Estimates, from a fitted model

compound | ML-estimated Debye θ [K]
SnAl3 299
LaZn3B2 425
Ir7Zr3 309
CaSi2(LaO4)2 485
Ti2Si 591
LiBi9Sb4O24 289
CeSbTb 205
Cd2As 185
EuAgP0.3Ge0.7 [#194] 210
Al2Pd 356
Na2SrSi 278
Si3NiH2O8 568
Fe0.9Ni0.1 421
Sb1.7As0.3Rh3.5S2 268
Ba0.89Ir2.8Rh1.2Ge12 278
MgAg2O2 277
Mn2.66Rh5Si1.98O0.02 356
EuPNi 292
Mg3Sc [#194] 409
Ga2Mo3C 348
GdCo5As2 336
Ca4.9Y0.1Ge6Pd6 298
Ba2LiInSi2 249
Cu0.16W0.84 [Fm-3m] 349